Ni2ErB2 in C2/c, monoclinic / ML-r²SCAN / ω_p,max: 3.9 eV
Sc8CSb3S4 in R-3m, rhombohedral / ML-r²SCAN / ω_p,max: 3.5 eV
Ba2Sr3Cu5Si6Ni5Ge4 in P3, trigonal / ML-r²SCAN / ω_p,max: 4.5 eV
Mg11V3Pd2Pt10Au2 in I4/mmm / ML-r²SCAN / ω_p,max: 3.9 eV
InRh6Ti in P4/mmm, tetragonal / ML-r²SCAN / ω_p,max: 4.9 eV
W4Os3NbSc14Zr3 in Cmmm, orthorhombic / ML-r²SCAN / ω_p,max: 2.9 eV
ScSr2Sb in Pnma, orthorhombic / ML-r²SCAN / ω_p,max: 1.2 eV
Fe2LaB2 in Fddd, orthorhombic / ML-r²SCAN / ω_p,max: 2.3 eV